Machine-learning estimates, not calculations

ML-predicted r2SCAN+rVV10 run on Ir(001) bonded to CrB-type TaB(101) (remark: this method has passed no lab check, and failed one on pairs that react) finished: interfacial cleavage energy = 5.18 J m⁻²
ML-predicted r2SCAN+rVV10 run on Pm-3n W(110) on Fm-3m BaF2(110) (remark: this method failed a lab check: work of separation) finished: work of separation (WoS) = 0.84 J m⁻²